# Learned estimates of DFT results for materials that may not exist

With ML-r2SCAN+rVV10, we obtain for the AuSn (101̄1) [P6₃/mmc]/CuAlS₂ (110) [I4̄2d] interface (remark: this method failed a lab check) a work of separation per unit area of 0.76 J/m^2.

With ML-r2SCAN+rVV10, we obtain for the CaS (100) [Fm3̄m]/Li₂Se (110) [Fm3̄m] interface (remark: this method failed a lab check) a work of separation per unit area of 0.49 J/m^2.